Machine-learning estimates, not calculations

When Zn_Mo bound to a nearest-neighbour Mo vacancy in Mo in Im-3m (bcc) is calculated with estimated r2SCAN, the rate-limiting migration barrier is 1.47 eV.
When K at an interstitial site and one Cu atom in an interstitial position on neighbouring sites in α-quartz SiO2 is calculated with ML-HSE06 (remark: shallow levels aren't counted), the ε(0/-2) referenced to the valence band edge is 7.54 eV.
We ran estimated HSE06 on As substituting for In and Li at an interstitial site on neighbouring sites in zinc-blende InP (remark: shallow levels aren't counted) and found that its ε(+2/+1) above the valence band maximum is 0.31 eV.
When a nearest-neighbor pair of a missing O atom and I on the O site in bixbyite In2O3 is calculated with surrogate HSE06 (remark: shallow levels aren't counted), the (+2/+1) level measured from the valence band maximum is 2.41 eV.
We ran ML-HSE06 on Co at an interstitial site in the first coordination shell of one F atom in an interstitial position in monoclinic HfO2 (remark: shallow levels aren't counted) and found that its transition level above valence band (0/-1) is 4.32 eV.
We ran ML-estimated HSE06 on the nearest-neighbour pair of an interstitial C atom and the Pd-on-Si substitution in 4H-SiC (remark: shallow levels aren't counted) and found that its ε(-1/-2) − E_V is 2.65 eV.
We ran surrogate HSE06 on zinc substituting for magnesium beside scandium substituting for magnesium in rock-salt MgO (remark: shallow levels aren't counted) and found that its 0/-1 thermodynamic level (from VBM) is 6.3 eV.
When the nearest-neighbour configuration of O on the N sublattice and one Cr atom in an interstitial position in cubic BN is calculated with ML-estimated HSE06, the complex binding energy with E_F at the valence band's top is -2.08 eV.
When an interstitial Na atom and a single Zr atom replacing Si side by side in ZrSiO4 in I41/amd is calculated with ML-HSE06, the stabilization energy of the pair in Zr_Si(0) + Na_i(-1) → Zr_Si–Na_i(-1) is 0.79 eV.
We ran estimated r2SCAN on vacancy-mediated C_Si (V_Si partner) in C54 TiSi2 and found that its hopping barrier for long-range diffusion is 0.95 eV.
When the nearest-neighbour pair of Ga occupying one Al site and Nb on the Al sublattice in alpha-Al2O3 in R-3c is calculated with ML-HSE06 (remark: shallow levels aren't counted), the (0/-1) level measured from the valence band maximum is 6.87 eV.
When the complex formed by hafnium on the zinc site and interstitial vanadium in zinc monoxide (ZnO) is calculated with ML-estimated hybrid DFT (HSE06) (remark: shallow levels aren't counted), the ε(2+/+) − E<sub>v</sub> is 2.35 eV.
We ran ML-predicted HSE06 on a nearest-neighbor pair of S at an O site and substitutional Be on the Sc sublattice in bixbyite Sc2O3 and found that its complex binding energy with E_F at the conduction band's bottom is 1.26 eV.
When a nearest-neighbor pair of a C_i interstitial and a Mg_Ga substitution in zinc-blende GaAs in F-43m is calculated with ML-HSE06, the binding energy with the Fermi level at mid-gap is 0.42 eV.
When Cl replacing a N atom paired with interstitial N in wurtzite AlN is calculated with surrogate HSE06 (remark: shallow levels aren't counted), the energy of the +1/-1 transition below the conduction band bottom is 1.6 eV.
We ran ML-HSE06 on Zr at a Ti site beside Nb on the Ti site in anatase TiO2 in I41/amd and found that its binding energy in the neutral charge state is -0.04 eV.
We ran ML-estimated HSE06 on the Sc_Sn-H_i pair in rutile SnO2 in P42/mnm and found that its equilibrium binding energy at mid-gap is 0.82 eV.
We ran ML-HSE06 on interstitial H beside substitutional Ga on the Si sublattice in zircon-type HfSiO4 and found that its binding energy (positive if they attract) (Fermi level at the conduction band's bottom) is -0.15 eV.
When a single W atom replacing Zr paired with the Ba-on-Zr substitution at nearest-neighbour distance in monoclinic ZrO2 is calculated with surrogate HSE06 (remark: shallow levels aren't counted), the thermodynamic charge transition level (+3/+2) from the valence band is 0.27 eV.
When the Ga_i-Ga_i complex in wurtzite GaN is calculated with ML-HSE06, the equilibrium binding energy at mid-gap is -1.01 eV.
When Sc in place of one Be atom next to the Be vacancy in wurtzite BeO is calculated with ML-HSE06 (remark: shallow levels aren't counted), the ε(+2/+1) above the valence band maximum is 0.33 eV.
When the Be_Hf-Sc_Zr pair in HfZrO4 in Pc (an ordered alloy) is calculated with ML-HSE06, the complex binding energy with E_F at mid-gap is -0.16 eV.
We ran surrogate HSE06 on Ga at a Si site next to Se on the Ge site in SiGe, ordered as zinc blende (the real alloy is random) (remark: shallow levels aren't counted) and found that its (+1/0) level measured from the valence band maximum is 1.04 eV.
We ran estimated HSE06 on I on O's site next to La on Ga's site in monoclinic Ga2O3 and found that its binding energy at E_F = the conduction band's bottom is 0.11 eV.